formula & functional & remark & barrier height for electrons going from the first layer to the second layer [eV] \\
\hline
InSb$_{0.125}$As$_{0.875}$/Ga$_{0.1875}$Al$_{0.8125}$As heterostructure on InP(001) & ML-HSE06 + spin-orbit coupling & this method failed a lab check & 0.85 \\
In$_{0.25}$Ga$_{0.75}$As$_{0.625}$Sb$_{0.375}$/In$_{0.875}$Ga$_{0.125}$As$_{0.875}$Sb$_{0.125}$ heterostructure on AlAs$_{0.875}$Sb$_{0.125}$(001) & ML-HSE06 + spin-orbit coupling & this method failed a lab check & -0.47 \\
GaN/Mg0.25Zn0.75O on Al0.1875Ga0.8125N(10−10) & ML-HSE06 + spin-orbit coupling & this method failed a lab check & -0.06 \\
In0.1875Ga0.8125As0.6875Sb0.3125/InAs on InAs(110) & ML-HSE06 + spin-orbit coupling & this method failed a lab check & -0.11 \\
In0.8125Ga0.1875As/CdSe0.125Te0.875 on InAs(001) & ML-HSE06 + spin-orbit coupling & this method failed a lab check & 0.87 \\
In0.625Ga0.375As/In0.625Al0.125Ga0.25As0.0625P0.9375 on GaAs0.375Sb0.625(001) & ML-HSE06 + spin-orbit coupling & this method failed a lab check & 0.58 \\
Ga$_{0.8125}$In$_{0.1875}$Sb/Al$_{0.25}$Ga$_{0.75}$As$_{0.0625}$Sb$_{0.9375}$ heterostructure on GaSb(110) & ML-HSE06 + spin-orbit coupling & this method failed a lab check & 0.17 \\
In0.8125Al0.1875As0.1875P0.8125/InP on In0.5625Al0.4375As(001) & ML-HSE06 + spin-orbit coupling & this method failed a lab check & -0.16 \\
MgSe/In0.3125Ga0.6875As0.4375Sb0.5625 on GaSb(001) & ML-HSE06 + spin-orbit coupling & this method failed a lab check & -0.81 \\
InAs/In$_{0.5}$Ga$_{0.5}$As$_{0.625}$P$_{0.375}$ heterostructure on In$_{0.75}$Al$_{0.25}$As(001) & ML-HSE06 + spin-orbit coupling & this method failed a lab check & 0.32 \\
AlSb$_{0.75}$As$_{0.25}$/In$_{0.75}$Al$_{0.25}$As$_{0.125}$P$_{0.875}$ heterostructure on In$_{0.875}$Al$_{0.125}$As(001) & ML-HSE06 + spin-orbit coupling & this method failed a lab check & -0.54 \\
In$_{0.3125}$Ga$_{0.6875}$As$_{0.0625}$P$_{0.9375}$/Ge heterostructure on GaAs(001) & ML-HSE06 + spin-orbit coupling & this method failed a lab check & -0.24 \\